| crystal | theory | unrelaxed interfacial cleavage energy [J/m2] |
|---|---|---|
| 1L-PdSe₂ supported on silver(111) | ML-r2SCAN+rVV10 | 0.99 |